Machine-learning estimates, not calculations

formula; functional; remark; interfacial work of separation [J/m^2]
ZrIr3(111) [Pm-3m]/TiAl(001) [P4/mmm] interface; surrogate r2SCAN+rVV10; -; 5.5
Pm-3m FeRh(110) on P-3m1 Li2CeP2(0001); surrogate r2SCAN+rVV10; this method failed a lab check: work of separation; 1.6
R-3m HgIn(10-14) on Pnma Pt2Ge3(100); surrogate r2SCAN+rVV10; -; 2.2
TaGe2(10-11) [P6222]/LaH2(111) [Fm-3m] interface; surrogate r2SCAN+rVV10; -; 2.2
Al3Sc(111) on a MoB2(01−12) (rhombohedral MoB2 type) substrate; surrogate r2SCAN+rVV10; this method has passed no lab check, and failed one on pairs that react; 3.2
P6/mmm ZrB2(0001) on P-3m1 Ni2In3(10-10); surrogate r2SCAN+rVV10; -; 3.5
BaWO4(001) [I41/a]/La4Ti3O12(10-14) [R-3] interface; surrogate r2SCAN+rVV10; -; 1
P6/mmm MgB2(0001) on Pnma Ru4Si3(001); surrogate r2SCAN+rVV10; -; 4.4
Sb2Te3(0001) [R-3m]/K2Se(111) [Fm-3m] interface; surrogate r2SCAN+rVV10; -; 0.2
Sb2TeSe2(0001) [R3m]/As2Te3(001) [C2/m] interface; surrogate r2SCAN+rVV10; -; 0.3
Pd2Si(10-10) [P-62m]/BAs(110) [F-43m] interface; surrogate r2SCAN+rVV10; this method failed a lab check: work of separation; 2
SnF3(100) [Fm-3m]/IrAs3(100) [Im-3] interface; surrogate r2SCAN+rVV10; -; 0.3
Fe4N(100) [Pm-3m]/NdCd(110) [Pm-3m] interface; surrogate r2SCAN+rVV10; -; 3
WN(0001) [P-6m2]/NdZn(111) [Pm-3m] interface; surrogate r2SCAN+rVV10; -; 4
V3Si(110) [Pm-3n]/Sc2Se3(001) [Fddd] interface; surrogate r2SCAN+rVV10; this method failed a lab check: work of separation; 2.3
I4/mcm Mo5Si3(110) on P63/mcm Hf5Si3(10-10); surrogate r2SCAN+rVV10; -; 4.1